Estimates, from a fitted model

The ML-estimated volume per atom of AuDy2NCl14 equals 27 Å³. We take the ML-estimated band gap of HfZr2Ge3Bi2Te12 to be 0.03 eV.